Machine-learning estimates, not calculations

HfW2(110) [Fd-3m]/SrTiO3(110) [Pm-3m] stack
functional: surrogate r2SCAN+rVV10
remark: this method failed a lab check: work of separation
work of separation (WoS): 2.66 J/m²

Fm-3m KBr(100) on I-43d Sc4C3(100)
functional: surrogate r2SCAN+rVV10
work of separation (WoS): 0.59 J/m²

Fm-3m NdSb(100) on I222 Ag2BaSnS4(001)
functional: surrogate r2SCAN+rVV10
remark: this method failed a lab check: work of separation
work of separation (WoS): 0.69 J/m²

P63/mmc Hf(10-10) on Fdd2 Ba3P4(100)
functional: surrogate r2SCAN+rVV10
remark: this method failed a lab check: work of separation
work of separation (WoS): 2.2 J/m²